Q: What does ML-DFT-r2SCAN give for monoclinic Sr₃Ga₄Si₆ (space group C2/m, monoclinic)?
A: The smallest principal Drude plasma energy ħω_p is 1.15 eV.